Machine-learning estimates, not calculations

| formula | case | functional | complex binding energy, N_O(-1) + Fe_i(0) → N_O–Fe_i(-1) [eV] |
|---|---|---|---|
| monoclinic ZrO2 | nearest-neighbor pair of a Fe_i interstitial and a N_O substitution | ML-predicted HSE06 | 0.22 |